Q: What does ML-r2SCAN+rVV10 give for amorphous Ba27.8Si13.7La1.3O57.2 (remark: a learned potential made the glass)?
A: The Young's modulus is 48 GPa.

Q: What does ML-r2SCAN+rVV10 give for amorphous La33.3Al4.4Hf2O60.4 (remark: a learned potential made the glass)?
A: The Young's modulus is 83 GPa.